{"formula": "ZnAl2Se4(001)/AlGaN2(100) [wurtzite (11-20)]", "xc": "ML-r2SCAN+rVV10", "remark": "this method failed a lab check", "work of separation W_sep [J/m2]": 1.4}
{"formula": "BeF2(10-10)/CdZnTe2(100) [zincblende (110)]", "xc": "ML-r2SCAN+rVV10", "remark": "this method failed a lab check", "work of separation W_sep [J/m2]": 0.5}
{"formula": "MgBr2(0001)/CuGaSe2(110)", "xc": "ML-r2SCAN+rVV10", "remark": "this method failed a lab check", "work of separation W_sep [J/m2]": 0.2}
{"formula": "ErAs(100)/V6C5(0001)", "xc": "ML-r2SCAN+rVV10", "remark": "this method failed a lab check", "work of separation W_sep [J/m2]": 2.4}